Machine-learning estimates, not calculations

corundum (Al2O3), interstitial Be atom next to one Ta atom in place of a host Al atom
functional: surrogate HSE06
remark: shallow levels aren't counted
E(+3/+2) − E_VBM: 4.29 eV

2H-MoS2 [P63/mmc], Al at a Mo site paired with Mg on the Mo site
functional: ML-predicted HSE06
remark: shallow levels aren't counted
location of ε(-2/-3) above the valence band edge: 1.11 eV

polar orthorhombic HfO2, Te on O's site next to Zr on Hf's site
functional: ML-predicted HSE06
remark: shallow levels aren't counted
E_C − ε(+4/+2): 4.86 eV

rhombohedral LaAlO3 [R-3c], complex of C on the Al site and a Li interstitial
functional: surrogate HSE06
binding energy with pair and constituents neutral: 1.96 eV

h-BN, one W atom in place of a host B atom and a vacant N site on neighbouring sites
functional: ML-predicted HSE06
remark: shallow levels aren't counted
energy of the +2/+1 transition below the conduction band bottom: 4.2 eV

bixbyite In2O3 [Ia-3], single Li atom replacing In paired with one Li atom in an interstitial position at nearest-neighbour distance
functional: ML-HSE06
binding energy with pair and constituents neutral: 2.66 eV

zinc-blende GaAs [F-43m], one O atom in an interstitial position with Al occupying one Ga site as its nearest neighbour
functional: surrogate HSE06
binding energy for all-neutral constituents: 0.31 eV

α-quartz SiO2, interstitial Cr adjacent to the Ga_Si substitutional defect
functional: ML-predicted HSE06
remark: shallow levels aren't counted
+1/0 level, VBM-referenced: 3.9 eV

monoclinic ZrO2 [P21/c], Ag_Zr-N_O complex
functional: ML-estimated HSE06
neutral binding energy: 3.96 eV

rutile SnO2 [P42/mnm], Al substituting for Sn with a single Be atom replacing Sn as its nearest neighbour
functional: ML-estimated HSE06
binding energy (attraction positive) for Al_Sn(-1) + Be_Sn(0) → Al_Sn–Be_Sn(-1): 0.64 eV

4H-SiC, nearest-neighbour pair of F substituting for C and one F atom in place of a host C atom
functional: ML-estimated HSE06
remark: shallow levels aren't counted
ε(0/-1) referenced to the valence band edge: 3.11 eV

wurtzite AlN [P63mc], Lu on Al's site next to interstitial vanadium (V, which isn't a vacancy)
functional: ML-DFT-HSE06
remark: shallow levels aren't counted
transition level ε(+3/+2) measured down from the CBM: 4.12 eV

zinc-blende CdTe, Cl at a site normally held by Te next to the Ca_Cd substitutional defect
functional: ML-predicted HSE06
complex binding energy with E_F at the valence band's top: 0.36 eV

diamond cubic Si, Sc at a Si site paired with a Si_i interstitial
functional: ML-predicted HSE06
remark: shallow levels aren't counted
thermodynamic +2/+1 level above the valence band: 0.07 eV

wurtzite GaN [P63mc], B atom occupying a Ga site beside a B_Ga substitution
functional: ML-estimated HSE06
remark: shallow levels aren't counted
position of the +1/0 level above the VBM: 0.6 eV

zinc-blende InP, B_In-Te_P pair
functional: ML-predicted HSE06
Fermi-level-dependent binding energy at mid-gap: 0.25 eV

crystalline InGaZnO4, with Ga and Zn ordered in rows, lutetium at a zinc site beside aluminum on the indium site
functional: ML-HSE06
binding energy (positive if they attract) (Fermi level at the conduction band's bottom): 0.13 eV

rutile TiO2, 1NN complex of one Fe atom in an interstitial position with an interstitial Fe atom
functional: surrogate HSE06
charge-conserving binding energy for Fe_i(0) + Fe_i(+1) → Fe_i–Fe_i(+1): 0.28 eV

tetragonal SrTiO3, nearest-neighbor pair of tin on the titanium site and rhenium replacing a titanium atom
functional: ML-predicted HSE06
binding energy with pair and constituents neutral: -0.1 eV

β-Ga2O3, one Zr atom in place of a host Ga atom paired with the As-on-O substitution at nearest-neighbour distance
functional: ML-HSE06
remark: shallow levels aren't counted
transition level above valence band (+4/+2): 1.32 eV

wurtzite ZnO, 1NN complex of a single Mn atom replacing Zn with substitutional Zr on the Zn site
functional: ML-HSE06
binding energy evaluated at the valence band's top: -0.9 eV

ZnSe, interstitial Ag [+2], zinc-blende
functional: ML-predicted r2SCAN
energy barrier for diffusion (excluding formation): 0.43 eV

zinc-blende AlAs [F-43m], C_Al-F_As pair
functional: estimated HSE06
binding energy associated with C_Al(-1) + F_As(0) → C_Al–F_As(-1): 1.87 eV

GeO2, -6 state of the Sr_Ge-V_Ge pair, rutile
functional: ML-r2SCAN
hopping barrier for long-range diffusion: 2.73 eV

CaF2 [Fm-3m], vanadium migration by the interstitial mechanism, fluorite-type, charge +3
functional: ML-predicted hybrid DFT (HSE06)
migration barrier: 2 eV

hexagonal La2O3, Mg replacing a La atom beside an Al_La substitution
functional: estimated HSE06
binding energy (positive if they attract) (Al_La(-1) + Mg_La(-1) → Al_La–Mg_La(-2)): -0.03 eV

bixbyite Sc2O3, 1NN complex of Re substituting for Sc with a single N atom replacing O
functional: ML-predicted HSE06
energy released by the reaction N_O(-1) + Re_Sc(-1) → N_O–Re_Sc(-2): 0.29 eV

GaP [F-43m], Si_P-V_P pair in charge state +2, zinc-blende
functional: surrogate r2SCAN
hopping barrier for long-range diffusion: 2.54 eV

Hf0.5Zr0.5O2 in hafnia's polar orthorhombic form, with Hf and Zr in alternate (001) planes, strontium substituting for zirconium beside a Sr_Hf substitution
functional: ML-predicted HSE06
binding energy (positive if they attract) (Sr_Hf(-2) + Sr_Zr(0) → Sr_Hf–Sr_Zr(-2)): 0.51 eV

Ge, Cr on the Ge site paired with a Ge vacancy in charge state +1, diamond-cubic
functional: ML-HSE06
migration barrier: 1.11 eV